orthorhombic Mn₂CoSi₃ in Pnma, (111) surface plane | ML-RPBE | Ead of O using RPBE: -0.70 eV
Al, dilute Cu dopant | ML-r²SCAN | enthalpy of solution from the pure element: -0.09 eV
lead(001)/lanthanum oxychloride (001) (matlockite structure) interface | ML-r2SCAN+rVV10 with HSE06 band edges | Schottky barrier Φn: 1.50 eV
cubic Cu₃TaS₄ in P-43m, sulfur diffusing interstitially, path: the easiest | ML-HSE06 on a learned potential's paths | Em: 0.64 eV
hexagonal Ni₂OsAs₃ in P6₃/mcm | ML-r²SCAN | bulk elastic modulus: 171 GPa
Zr3Te in C2/m | ML-r²SCAN | predicted band gap: 0.00 eV
Rh6CuAu5 in Immm | ML-r²SCAN | predicted band gap: 0.00 eV
CoIn₂ on indium phosphide (100) | ML-r²SCAN | interface energy: 0.57 J/m²